crystal, symmetry, case, method, remark, result
Zn3BN3, P6_3/mmc, "antisite B on the N sublattice, under the most favorable growth conditions for the defect", ML-r2SCAN with HSE06 band edges, further charges may be stable, midgap formation energy 4.0 eV
amorphous SiO2/HfO2 with an oxide layer of 50% Pb and 50% Ti, -, -, ML-r2SCAN, a learned potential made the glass; this method failed a lab check; the HfO2 is largely crystalline, Vth change -0.49 V
SrLaAlS4, P21/m, -, ML-r2SCAN+rVV10, -, "Tr(κ_L)/3 of the isotopically pure material at 300 K (BTE, r2SCAN functional) 1.1 W/(m K)"
"GaAsP (18.75% P)/Al0.875Ga0.125As0.125P0.875 heterostructure, pseudomorphic on AlAs(001)", -, -, ML-HSE06 + SOC, this method failed a lab check, conduction band step from the first layer to the second layer -0.3 eV
TlInSe2O8, C2/m, -, ML-r2SCAN, -, estimated E_gap 3.6 eV
Zr5Ge3 on top of CdS(0001), -, -, ML-r2SCAN, -, specific interfacial energy -0.8 J/m^2
Co(0001) in contact with antifluorite-type Li2O(111), -, -, ML-r2SCAN+rVV10 with HSE06 band edges, -, electron barrier height 5.2 eV
MoNi13Cu2Ta2ScP2, Imm2, -, ML-r2SCAN, -, K_0 217 GPa